Task: estimate the ML-r2SCAN meta-GGA result for a-Ba0.65B0.35O1.18 (remark: a learned potential made the glass).
Answer: DC dielectric constant 13

Q: What does ML-r2SCAN meta-GGA give for a-Sn0.68Mg0.32O1.68 (remark: a learned potential made the glass)?
A: The DC dielectric constant is 14.

Q: What does ML-r2SCAN meta-GGA give for a-Ge0.48Se0.33Ga0.1Te0.09 (remark: a learned potential made the glass)?
A: The DC dielectric constant is 21.

Task: estimate the ML-r2SCAN meta-GGA result for a-Sn0.53Hf0.27Zn0.2O1.8 (remark: a learned potential made the glass).
Answer: DC dielectric constant 16

Q: What does ML-r2SCAN meta-GGA give for a-Ta0.63Te0.22Si0.15O2.31 (remark: a learned potential made the glass)?
A: The DC dielectric constant is 16.

Q: What does ML-r2SCAN meta-GGA give for a-Ta0.85Bi0.15O2.35 (remark: a learned potential made the glass)?
A: The DC dielectric constant is 21.

Q: What does ML-r2SCAN meta-GGA give for amorphous Ag22Ge26Te42Se10 (remark: a learned potential made the glass)?
A: The DC dielectric constant is 27.

Q: What does ML-r2SCAN meta-GGA give for amorphous Zr47Ta37Hf16 oxide (remark: a learned potential made the glass)?
A: The DC dielectric constant is 21.

Q: What does ML-r2SCAN meta-GGA give for a-Zn0.48Ge0.22Al0.16W0.14O1.58 (remark: a learned potential made the glass)?
A: The DC dielectric constant is 11.

Q: What does ML-r2SCAN meta-GGA give for amorphous Hf34B9Te38Se19 (remark: a learned potential made the glass)?
A: The DC dielectric constant is 19.

Task: estimate the ML-r2SCAN meta-GGA result for a-Sn0.71In0.22Al0.07O1.86 (remark: a learned potential made the glass).
Answer: DC dielectric constant 15

Q: What does ML-r2SCAN meta-GGA give for a-Al0.47Si0.28Y0.2Ca0.05O1.61 (remark: a learned potential made the glass)?
A: The DC dielectric constant is 9.